Values estimated by a neural network for possibly hypothetical materials.

ZrS₃ (space group No. 11), fluorine on the sulfur site by ML-r2SCAN+rVV10 with HSE06 band edges (remark: further charges may be stable) -> (1+/0) level relative to the valence band maximum 1.9 eV
AlV₃O₉ (space group No. 15), silicon on the aluminum site by ML-r2SCAN with HSE06 band edges (remark: further charges may be stable) -> (1+/0) level relative to the valence band maximum 3.1 eV